Cu3Ca8Sr21O32 [No. 65], oxygen-site vacancy | ML-HSE06 (remark: further charges may be stable) | transition level above valence band (+1/0): 2.3 eV
ordered Mg0.75Hg0.25S [No. 215], hafnium substitutional on magnesium | ML-r2SCAN+rVV10 with HSE06 band edges (remark: further charges may be stable) | transition level above valence band (+1/0): 2.5 eV
ZnRh2O4 [Fd-3m], In on Zn's site | ML-r2SCAN with HSE06 band edges (remark: further charges may be stable) | transition level above valence band (+1/0): 2.7 eV
TbKSe2 [No. 166], interstitial selenium | ML-r2SCAN+rVV10 with HSE06 band edges (remark: further charges may be stable; 4f levels left out) | transition level above valence band (+1/0): 0.3 eV
In2Ca3Se6 [No. 146], antisite selenium on the calcium sublattice | ML-DD-RSH-CAM (remark: further charges may be stable) | transition level above valence band (+1/0): 1.0 eV
Hf3Ba4O10 [No. 139], magnesium substitutional on barium | ML-DD-RSH-CAM (remark: further charges may be stable) | transition level above valence band (+1/0): 1.6 eV
ZrO2 [No. 14], niobium substitutional on zirconium | ML-r²SCAN (remark: further charges may be stable) | transition level above valence band (+1/0): 3.7 eV
Na5SiP3 [No. 14], antisite sodium on the silicon sublattice | ML-HSE06 (remark: further charges may be stable) | transition level above valence band (+1/0): 0.6 eV
AlMoO3 [P-31m], O vacancy | ML-HSE06 (remark: further charges may be stable) | transition level above valence band (+1/0): 1.5 eV
scheelite ZrGeO4, zinc substitutional on oxygen | ML-HSE06 (remark: further charges may be stable) | transition level above valence band (+1/0): 3.7 eV
NpBaK2O5 [No. 71], antisite neptunium on the potassium sublattice | ML-HSE06 (remark: further charges may be stable) | transition level above valence band (+1/0): 3.3 eV
MgTe [F-43m], Zn on Mg's site | ML-r2SCAN+rVV10 with HSE06 band edges (remark: further charges may be stable) | transition level above valence band (+1/0): 0.0 eV
NbCu3Se4 [No. 215], interstitial selenium | ML-r2SCAN with HSE06 band edges (remark: further charges may be stable) | transition level above valence band (+1/0): 0.5 eV
ScAgCaS3 [No. 11], palladium substitutional on scandium | ML-r2SCAN with HSE06 band edges (remark: further charges may be stable) | transition level above valence band (+1/0): 0.2 eV
Gd2NbO5 [P21/c], Cl on O's site | ML-HSE06 (remark: further charges may be stable) | transition level above valence band (+1/0): 1.2 eV
Ba2NiUO6 [Fm-3m], Ba vacancy | ML-r2SCAN with HSE06 band edges (remark: further charges may be stable) | transition level above valence band (+1/0): 0.6 eV
BiIrS [P213], C on S's site | ML-HSE06 (remark: further charges may be stable) | transition level above valence band (+1/0): 0.5 eV
CaMgTe2 [No. 122], antisite calcium on the tellurium sublattice | ML-HSE06 (remark: further charges may be stable) | transition level above valence band (+1/0): 2.4 eV
Zn2TeO [Cm], Li on Zn's site | ML-r2SCAN with HSE06 band edges (remark: further charges may be stable) | transition level above valence band (+1/0): 0.0 eV
RaBr2·6H2O [No. 150], hydrogen-site vacancy | ML-r2SCAN+rVV10 with HSE06 band edges (remark: further charges may be stable) | transition level above valence band (+1/0): 1.1 eV
Si(SO4)2 [R-3], Si on S's site | ML-r2SCAN+rVV10 with HSE06 band edges (remark: further charges may be stable) | transition level above valence band (+1/0): 1.9 eV
GaCuLa2Se5 [No. 36], antisite gallium on the copper sublattice | ML-r2SCAN+rVV10 with HSE06 band edges (remark: further charges may be stable) | transition level above valence band (+1/0): 1.2 eV
V2ZnO6 [No. 12], manganese substitutional on zinc | ML-HSE06 (remark: further charges may be stable) | transition level above valence band (+1/0): 2.0 eV
Al2Sc5TmO12 [No. 2], oxygen-site vacancy | ML-DD-RSH-CAM (remark: further charges may be stable; 4f levels left out) | transition level above valence band (+1/0): 5.2 eV
ordered Mg0.75Zn0.25O [No. 123], fluorine substitutional on oxygen | ML-r2SCAN with HSE06 band edges (remark: further charges may be stable) | transition level above valence band (+1/0): 4.5 eV
Na2PO6As [No. 2], antisite arsenic on the phosphorus sublattice | ML-HSE06 (remark: further charges may be stable) | transition level above valence band (+1/0): 1.1 eV
Al2Ca3N4 [No. 15], silicon substitutional on nitrogen | ML-HSE06 (remark: further charges may be stable) | transition level above valence band (+1/0): 1.2 eV
Na3BiSe3 [P213], Se on Bi's site | ML-DD-RSH-CAM (remark: further charges may be stable) | transition level above valence band (+1/0): 1.0 eV
BaP10 [Cmc21], O on P's site | ML-r2SCAN with HSE06 band edges (remark: further charges may be stable) | transition level above valence band (+1/0): 0.9 eV
TiIn2O5 [No. 62], palladium substitutional on oxygen | ML-HSE06 (remark: further charges may be stable) | transition level above valence band (+1/0): 2.8 eV
YPdSb [F-43m], Se on Sb's site | ML-r2SCAN with HSE06 band edges (remark: further charges may be stable) | transition level above valence band (+1/0): 0.4 eV
MnBaGe [No. 62], interstitial manganese | ML-r2SCAN with HSE06 band edges (remark: further charges may be stable) | transition level above valence band (+1/0): 0.4 eV